| Compound | Symmetry | Case | Theory | Remark | Result |
|---|---|---|---|---|---|
| Pt(001) in contact with WO3(−101) | - | - | ML-r2SCAN+rVV10 | this method failed a lab check | work of separation 0.58 J/m² |
| Ga2O3 | Pbcn | neutral missing gallium atom, Ga-rich limit | ML-r2SCAN | - | formation energy 9.20 eV |